{"compound": "In0.4375Ga0.5625As0.75P0.25/Hg0.125Zn0.625Cd0.25S0.1875Te0.8125 heterostructure, (110) orientation, at the in-plane lattice constant of MgSe", "method": "ML-HSE06+SOC", "remark": "this method failed a lab check", "valence-band offset (In0.4375Ga0.5625As0.75P0.25 minus Hg0.125Zn0.625Cd0.25S0.1875Te0.8125) [eV]": -0.02}
{"compound": "DyFeGeO4", "space_group": "#62", "method": "ML-DD-RSH-CAM", "remark": "4f levels left out", "estimated energy band gap [eV]": 3.37}
{"compound": "ZrNi2Ga/Si(001) interface, with interfacial Ti", "method": "ML-DFT (r2SCAN)", "areal energy density of the interface [J m⁻²]": 0.04}
{"compound": "Sn(101)/InGaP2(100) [zincblende (110)] junction", "method": "ML-r2SCAN+rVV10", "remark": "this method failed a lab check", "work of separation [J m⁻²]": 0.90}
{"compound": "ScGa/In2AsP(001) interface", "method": "ML-r2SCAN with HSE06 band edges", "remark": "this method failed a lab check", "Ec − EF at the interface [eV]": -0.23}
{"compound": "β-AlxIn1−xGaO3 (x = 0.5)/β-(AlxGa1−x)2O3 (x = 0.75) heterostructure, (010) orientation, at the in-plane lattice constant of β-In0.25Ga1.75O3", "method": "an ML model of a dielectric-dependent hybrid+SOC", "remark": "this method failed a lab check", "valence-band offset (β-Al0.5In0.5GaO3 minus β-Al1.5Ga0.5O3) [eV]": 0.32}
{"compound": "InxGa1−xAs (x = 0.125)/Al0.625Ga0.375As0.625Sb0.375 heterostructure, (001) orientation, at the in-plane lattice constant of GaAs", "method": "ML-HSE06+SOC", "remark": "this method failed a lab check", "valence-band offset (In0.125Ga0.875As minus Al0.625Ga0.375As0.625Sb0.375) [eV]": -0.23}
{"compound": "AlP1−xSbx (x = 0.0625)/AlxGa1−xAs (x = 0.25) heterostructure, (001) orientation, at the in-plane lattice constant of GaP", "method": "ML-HSE06+SOC", "remark": "this method failed a lab check", "conduction-band offset (Al0.25Ga0.75As minus AlP0.9375Sb0.0625) [eV]": 0.58}
{"compound": "Ni4Sc3Ti", "space_group": "#123", "method": "ML-DFT (r2SCAN)", "E_form [eV per atom]": -0.42}
{"compound": "Co3IrSr4", "space_group": "#47", "method": "ML-DFT (r2SCAN)", "plasma frequency [eV]": 2.03}
{"compound": "InxAl1−xAs (x = 0.5625)/InP heterostructure, (001) orientation, at the in-plane lattice constant of InAs0.75P0.25", "method": "ML-HSE06+SOC", "remark": "this method failed a lab check", "conduction-band offset (InP minus In0.5625Al0.4375As) [eV]": -0.10}
{"compound": "Tl2MgSiTe4", "space_group": "I-42m", "method": "ML-r2SCAN+rVV10", "remark": "without LO-TO splitting", "highest-frequency Γ mode without LO–TO splitting [cm-1]": 356}
{"compound": "F31InRe8Se8Te8", "space_group": "#1", "method": "ML-HSE06+D3", "estimated energy band gap [eV]": 1.71}
{"compound": "Ba2Sr2BeO5", "space_group": "I-42m", "system": "(101) surface, from the bulk band edges", "method": "ML-hybrid DFT (HSE06)", "ionization potential (IP) [eV]": 4.25}
{"compound": "IrP4", "space_group": "P-1", "system": "P vacancy", "method": "ML-r2SCAN with HSE06 band edges", "remark": "further charges may be stable", "(-/0) thermodynamic transition level above the valence band edge [eV]": 0.86}
{"compound": "Al16AsIn8N23", "space_group": "#6", "method": "ML-hybrid DFT (HSE06)", "estimated energy band gap [eV]": 2.54}